These calculated values have been blurred a little, so none is exact

1. monoclinic HfO2, complex of an Al atom occupying a Hf site and Nb on the Hf site: approximate HSE06 transition level for 0/-1 relative to the VBM 4.08 eV